Surrogate-model predictions

a β-Mn-type Mo3Al2C (100)/tetragonal Ba3In2O6 (001) stack was studied in ML-estimated r2SCAN+rVV10 (remark: this method failed a lab check: work of separation), where its W_sep equals 1.46 J/m2.
a cubic TiRu (110)/tetragonal Bi2O2Se (103) stack was studied in ML-estimated r2SCAN+rVV10 (remark: this method failed a lab check: work of separation), where its W_sep equals 2.92 J/m2.
a hexagonal Ti (10-10)/α-Ga (001) stack was studied in ML-estimated r2SCAN+rVV10, where its W_sep equals 3.22 J/m2.
a hexagonal NbAu2 (10-10)/monoclinic Pb2O3 (10-2) stack was studied in ML-estimated r2SCAN+rVV10 (remark: this method failed a lab check: work of separation), where its W_sep equals 3.72 J/m2.
a hexagonal C (0001)/monoclinic Cu6Sn5 (001) stack was studied in ML-estimated r2SCAN+rVV10, where its W_sep equals 0.39 J/m2.
a trigonal Ta2C (01-11)/orthorhombic Sn2S3 (101) stack was studied in ML-estimated r2SCAN+rVV10 (remark: this method failed a lab check: work of separation), where its W_sep equals 1.61 J/m2.
Pb (001)/rutile-type SiO2 (110) was studied in ML-estimated r2SCAN+rVV10 (remark: this method failed a lab check: a work of adhesion's change between two substrates), where its W_sep equals 0.5 J/m2.
Within ML-estimated r2SCAN+rVV10, Ca (111)/MoSi2 (001) (remark: this method has passed no lab check, and failed one on pairs that react) is found to have a W_sep of 2.69 J/m2.